Predictions of a model fitted to DFT for possibly hypothetical materials

* PSe3Te3Y8 (R-3m, No. 166), V_Te⁰, Te-rich: ML-r2SCAN+rVV10 ΔEf 4.08 eV
* Co24OsPt23(2 0 3) surface (Cm, No. 8): ML-r²SCAN workfunction 5.12 eV
* Cs2HfCl6 (Fm-3m), (111) surface, from the bulk band edges: ML-r2SCAN+rVV10 ionisation energy 7.15 eV
* O6Si2Zr(1 0 0) surface (C2/c, No. 15), from the bulk band edges: ML-r²SCAN ionisation energy 8.61 eV
* AsHf (Fm-3m, No. 225): ML-PBEsol + SOC intrinsic resistivity at 300 K 26.3 micro-ohm cm
* Br4CsOV (C2, No. 5): ML-r2SCAN+rVV10 effective hole mass 2.42 m_e
* amorphous Ca52Fe21Ta17Ti10 oxide: ML-r2SCAN+rVV10 (remark: a learned potential made the glass) mass density (ρ) 4.65 g cm⁻³
* amorphous Te0.48Se0.26Ge0.14Si0.12: ML-HSE (remark: a learned potential made the glass) predicted E_gap (excl. tail states) 1.62 eV
* ML BiOBr on a Ru(10-11) electrode: ML-r2SCAN+rVV10 unrelaxed separation energy per unit area 0.65 J/m²
* amorphous As24Ga10Se66: ML-r2SCAN+D3 (remark: a learned potential made the glass) predicted E_gap (excl. tail states) 1.53 eV
* AgNaO12Rb2Ta4 (P4mm, No. 99), Ag–Na antisite pair, charge: 0: ML-r²SCAN site-exchange energy for two neighboring atoms 0.23 eV
* PtTe5Y6 (C2/m, No. 12): ML-r2SCAN+rVV10 predicted band gap 0.00 eV
* Y3ScAg4 (P4/mmm): ML-r²SCAN E_f -0.31 eV atom⁻¹
* ZrSiH14C12N2Cl6 (P21/c): ML-r2SCAN+rVV10 effective hole mass 5.6 m_e
* AgAlSi2O6 (C2/c), (001) surface: ML-r²SCAN ΔE_H* (r2SCAN) 0.31 eV
* amorphous HfO2–crystalline Nb3Au interface: ML-r²SCAN (remark: a learned potential made the glass; this method failed a lab check) WF_eff 3.85 eV